Estimates from a network trained on simulations for known or invented materials.

Calculations on interstitial H in CuMg2GaS4 in I-42m with ML-r²SCAN with HSE06 band edges (remark: further charges may be stable) yield an ε(−/0) − Ev of 1.91 eV.
With ML-r²SCAN+rVV10, we obtain for a (010)-oriented orthorhombic Ca2CdBiSb surface in Cmc21 a valence band maximum below the vacuum level of 3.27 eV.
With ML-HSE06, we obtain for germanium-arsenic-carbon glass (17 at.% Ge, 7 at.% As and 76 at.% C) (remark: a learned potential made the glass) a predicted band gap excluding tail states of 2.86 eV.
With ML-r²SCAN, quasi-harmonic to first order, we obtain for Au3Ge in I4/mmm a direction-averaged linear expansion coefficient αL(300 K) computed with the r2SCAN functional of 22.7 ppm/°C.
With ML-r²SCAN+rVV10, we obtain for a nickel(001)/ζ-Fe2N-structured dimolybdenum carbide (111) stack (remark: this method failed a lab check) an interface separation energy of 4.08 J m-2.
With ML-r²SCAN, we obtain for amorphous Sb63Al14Te23 (remark: a learned potential made the glass) an ε(0) of 34.2.
Calculations on the Ni(Sc) defect in cubic scandium trifluoride in Pm-3m with ML-HSE06 (remark: further charges may be stable) yield an ε(−/0) − Ev of 2.57 eV.
With ML-r²SCAN, we obtain for the (031) surface of La3Bi5 in Fdd2 a surface energy per unit area of 0.61 J m-2.
With ML-r²SCAN, we obtain for orthorhombic FrErSb2Te5 in Pnma (temperature: 300) a directionally averaged lattice thermal conductivity κl at room temperature for a monoisotopic composition (Peierls–Boltzmann equation, r2SCAN) of 0.47 W/(m K).
With ML-r²SCAN+rVV10, we obtain for amorphous Si90Ba10 oxynitride with 44% N (remark: a learned potential made the glass) a Young's modulus of 118 GPa.
Calculations on Si29.7Ca14.6O18.9N36.7 glass with ML-r²SCAN+rVV10 (remark: a learned potential made the glass) yield a mass per unit volume of 2.93 g/cm^3.
With ML-HSE06, we obtain for the Cl(O) defect in orthorhombic lanthanum yttrium oxide in Pnma (remark: further charges may be stable) an ε(−/0) − Ev of 5.53 eV.
With ML-r²SCAN, we obtain for a (30-34)-oriented hexagonal MoNi5 surface in P6322 a surface energy per unit area of 2.50 J m-2.
With ML-r²SCAN, we obtain for Si0.759N0.241:H glass (13 at.% H, 2.310 g/cm3) (remark: a learned potential made the glass) an ε(0) of 12.9.
With ML-r²SCAN, we obtain for amorphous Ti–Al–O–N (24.2 at.% Ti, 19 at.% Al, 17.1 at.% O and 39.8 at.% N) (remark: a learned potential made the glass) an ε(0) of 22.7.
With ML-r²SCAN, we obtain for orthorhombic La2Pd11Fe3Th4O10 in Cmce a compression modulus of 148 GPa.
Calculations on trigonal Al3PdGa5O14 in P321 with ML-r²SCAN yield a compression modulus of 212 GPa.
With ML-HSE06, we obtain for monoclinic KZrPS5 in C2/m an ε∞ of 4.39.
Calculations on orthorhombic LiMnSnS4 in Imma with ML-r²SCAN+rVV10 yield a direction-averaged coefficient of linear thermal expansion (CLTE) at room temperature of 12.1 ppm/°C.
Calculations on a (001)-oriented orthorhombic H2CrN3 surface in Immm with ML-r²SCAN yield a surface energy per unit area of 0.37 J m-2.
Calculations on C4H10Cl2NOBi in P21/c with ML-r²SCAN+rVV10 yield a hole effective mass of 2.13 m0.
With ML-r²SCAN, we obtain for amorphous SiO2/HfO2 with a mixed-oxide dipole layer (75% Tb, 25% Zr) (remark: a learned potential made the glass; this method failed a lab check; the HfO2 is largely crystalline) a Vt shift of -0.332 V.
Calculations on tetragonal Cs5NbS4Br2 in P42nm with ML-r²SCAN+rVV10 yield an electron effective mass of 2.11 m0.
With ML-r²SCAN+rVV10, we obtain for tetragonal Cu2HgSiTe4(001) deposited on fluorite-type dysprosium dihydride (110) (remark: this method failed a lab check) a work of separation per unit area of 1.51 J m-2.